Please note that all values here are machine-learned estimates of the indicated method's results, not actual calculations or measurements. Some random noise has been added.

The table lists the surrogate HSE06 defect-pair binding energy for substitutional Be on the Sn site with an extra Au atom between lattice sites as its nearest neighbour in litharge-type SnO (remark: all defects neutral) as about 0.8 eV.
The table lists the surrogate r2SCAN relaxed separation work (lower of the values for leaving the impurity on the film or on the substrate) for In(101) on Ti-ended Ti5Si3(0001) (Mn5Si3 structure) with S impurities at 2.1e14 cm⁻² where the two meet (remark: not checked against measurements) as 1.5 J/m².
The impurity-modified work of separation obtained with surrogate r2SCAN+rVV10 for a layer of Al(111) on a substrate of Ti-ended TiB2(0001) (aluminium diboride structure) with 5.4e14 atoms/cm² of B sandwiched between them (remark: this method has passed no lab check, and failed one on pairs that react) is 3.7 J/m2.
If you need the pair binding strength (energy by which the neutral pair lies below its separate neutral constituents) for the nearest-neighbour configuration of a single N atom replacing Ge and Na on the Si sublattice in SiGe, surrogate HSE06 gives 3.0 eV.
The surrogate r2SCAN value of the minimum segregation energy (interface minus semiconductor interior, at the most favourable site) for As occupying one Si site placed at the Ni3Ge (Cu3Au type)-on-Si(111) interface (remark: an idealized interface) is -0.68 eV.
Within surrogate r2SCAN, the segregation energy (dopant energy at the best interface site minus that inside the semiconductor) for Nb5Si3 on SiGe(001) with the Mo interstitial at the interface (remark: an idealized interface) comes to -3.0 eV.
If surrogate r2SCAN is used for NiAl(110) on anti-rutile-type Ti2N(110) with Cl at 0.25 monolayer coverage where the two meet (remark: not checked against measurements), the resulting film-substrate work of separation (including relaxation, with the impurity remaining on the surface where it is more stable) is 0.1 J/m2.
Density functional theory with surrogate HSE06 puts the binding energy (separated minus paired, all defects neutral) for the V_La defect next to the Se-on-O substitution in La2O3 at about 0.43 eV.
Q: What is the surrogate HSE06 complex binding energy (sum of the two neutral formation energies minus that of the neutral pair) for F at a site normally held by Ge and one Y atom in place of a host Ge atom on neighbouring sites in SiGe (F-43m)? A: about 3.4 eV.
The surrogate r2SCAN+rVV10 prediction for the relaxed interfacial work of separation of zircon-type ZrSiO4(100) coated with Sn(100), with an amount of C equivalent to 1.38 ML at the boundary (remark: this method failed a lab check: a work of adhesion's change between two substrates) is 0.35 J/m2.
In this work, the neutral-pair binding energy (positive when the pair is more stable than its separate neutral parts) for Re occupying one Si site adjacent to substitutional Mn on the Si site in Si at the surrogate HSE06 level is about 2.0 eV.
The surrogate HSE06 number for the neutral-pair binding energy of one Co atom in an interstitial position captured by a vacancy on the O sublattice in Hf0.5Zr0.5O2 in hafnia's polar orthorhombic form, with Hf and Zr in alternate (001) planes is 1.6 eV.
The surrogate HSE06 prediction for the pair binding energy (energy of the isolated neutral defects minus that of the neutral pair) of the nearest-neighbour configuration of one F atom in an interstitial position and Sb occupying one As site in AlAs is 0.8 eV.
With exchange and correlation described by surrogate HSE06, the binding energy (cost of moving the two defects far apart, all species neutral) for a pair of adjacent defects in litharge-type SnO comprising substitutional Pd on the Sn site and the Al_Sn substitutional defect is about 0.7 eV.
Applied to one Fe atom in an interstitial position held at a monovacancy with one Al substituted in its first shell in germanium, surrogate HSE06 gives the sequential binding energy (energy with which the preformed neutral cluster holds one further neutral interstitial) as 2.8 eV.
Going by surrogate HSE06, the pair binding energy for Se on the O sublattice immediately neighbouring a vacant Si site in HfSiO4 (I41/amd) (remark: all defects neutral) should be about 6.9 eV.
